Surrogate-model predictions

- Si₃Ge(112) [diamond structure (110)] with a HfW₂(110) overlayer: ML-estimated r2SCAN+rVV10 (remark: this method failed a lab check: work of separation) work of separation 4.9 J m⁻²
- R-3m CuFeO2(01-12) on Pm-3m PbTiO3(100): ML-estimated r2SCAN+rVV10 work of separation 1 J m⁻²
- Ru(0001) with a PrPt₂(110) overlayer: ML-estimated r2SCAN+rVV10 work of separation 3.7 J m⁻²
- Pb(111) bonded to Ti-terminated CaTiO₃(010): ML-estimated r2SCAN+rVV10 (remark: this method failed a lab check: a work of adhesion's change between two substrates) work of separation 0.5 J m⁻²